LaCrO3(100) (Pnma)/BaSnO3(110) (Pm-3m) heterojunction
functional: ML-r2SCAN+rVV10 with HSE06 band edges
valence-band edge of the film above that of the substrate: 1.16 eV

Ba2ZrS4(001) (I4/mmm)/CdS(110) (F-43m) heterojunction
functional: ML-r2SCAN+rVV10 with HSE06 band edges
valence-band edge of the film above that of the substrate: 0.13 eV

RbAgO(101) (I4/mmm)/Ga2O3(100) (C2/m) heterojunction
functional: ML-r2SCAN+rVV10 with HSE06 band edges
valence-band edge of the film above that of the substrate: 2.18 eV

Sr2TiO4(001) (I4/mmm)/AlInN2(100) (Pmc21) [wurtzite (11-20)] heterojunction
functional: ML-r2SCAN+rVV10 with HSE06 band edges
valence-band edge of the film above that of the substrate: -2.10 eV

Cu2SiS3(010) (Cc)/SiS2(010) (Ibam) heterojunction, fit 2
functional: ML-r2SCAN+rVV10 with HSE06 band edges
valence-band edge of the film above that of the substrate: 1.18 eV

GaSb(100) (F-43m)/InBr(010) (Cmcm) heterojunction
functional: ML-r2SCAN+rVV10 with HSE06 band edges
valence-band edge of the film above that of the substrate: 0.81 eV

HfSe3(10-1) (P21/m)/ZrMo2O8(001) (C2/c) heterojunction
functional: ML-r2SCAN+rVV10 with HSE06 band edges
valence-band edge of the film above that of the substrate: 3.87 eV

MgB4(101) (Pnma)/GaN(110) (F-43m) heterojunction
functional: ML-r2SCAN+rVV10 with HSE06 band edges
valence-band edge of the film above that of the substrate: 2.54 eV